Calculated results with some random noise added

alpha-Al2O3, La_Al-C_O complex by approximate HSE06 (remark: C_O–La_Al(-2) has rearranged away from the named sites) => (1−/2−) CTL above the VBM 5.1 eV
HfO4Zr (Pc), V_O-La_Zr complex, an ordered alloy by approximate HSE06 => (2+/1+) CTL above the VBM 0.25 eV